Properties predicted by machine learning for materials that may not exist:

Calculations on Au/Cd2SeTe(110) with ML-r²SCAN yield an energy per unit interface area of 0.62 J m-2.
With ML-r²SCAN, we obtain for V3Rh on Si(110), with segregated C an energy per unit interface area of 0.38 J m-2.
Calculations on Nb5Si3/InAlP2(001) with ML-r²SCAN yield an energy per unit interface area of 0.74 J m-2.
With ML-r²SCAN, we obtain for TiCr2/β-Ga2O3(001) an energy per unit interface area of -1.67 J m-2.